Estimates from a network trained on simulations for known or invented materials (not calculations).

Calculations on Sn₂Mg₂CaSr (space group No. 164) with ML-r²SCAN yield an ε′(633 nm) of 13.0.

Calculations on RuZr₂La₆ (space group No. 15) with ML-r²SCAN yield a spin polarisation at the Fermi level of 2 %.

Calculations on Ga₃Sn (space group No. 8) with ML-r²SCAN yield an atomisation energy per atom of 2.88 eV per atom.

With ML-r²SCAN and r²SCAN+rVV10, we obtain for Tl2LiSbCl6 (space group Fm-3m) a lattice contribution to the permittivity ε_latt of 30.3.

With ML-r²SCAN, we obtain for BaPd3Ga (space group Cm) a Debye temperature TD of 215 K.

Calculations on MgZr4Ti4MnBi8 (space group P3m1) with ML-r²SCAN yield a degree of transport spin polarisation of -13 %.

With ML-r²SCAN, we obtain for GaIr₅Sc₄ (space group No. 123) a C11 of 282 GPa.

With ML-HSE, we obtain for Mg₄Li₂NaKP₄ (space group No. 14) an estimated smallest direct band-gap energy Eg,dir of 2.39 eV.

With ML-r²SCAN+rVV10 with HSE06 band edges, we obtain for cubic Cu₃TaS₄(110) deposited on rhombohedral Ca₂PI(101̄4), lattice match 3 an electron barrier from the substrate into the film of -0.24 eV.

Calculations on Zr3Cu2Tl2 (space group Cmmm) with ML-r²SCAN yield a 633 nm reflectance of 55.2 %.

Calculations on silver bromide (space group No. 63) (at 300 K) with ML-r²SCAN yield a lattice thermal conductivity along the c axis of 0.77 W/mK.

Calculations on Cu₂RhK₃ (space group No. 123) with ML-r²SCAN yield an ε′(633 nm) of -0.7.

With ML-r²SCAN, we obtain for CuVGa2 (space group Amm2) an imaginary dielectric function ε2 (interband only) at 3 eV of 18.1.

Calculations on Ba₂ZrTe₄Os₄Se₈ (space group No. 2) with ML-r²SCAN+rVV10 shifted to the HSE06 gap yield a static electronic birefringence of 0.37.

With ML-r²SCAN, we obtain for Al₄GaAg₈ (space group No. 140) a volume of 16.7 Å^3/atom.

Calculations on the CdS₀.₈₁₂₅Se₀.₁₈₇₅–InP heterointerface, (001) orientation, at the in-plane lattice constant of In₀.₁₂₅Al₀.₈₇₅As with ML-HSE06 with spin–orbit coupling yield an estimated Eg(first layer) of 1.84 eV.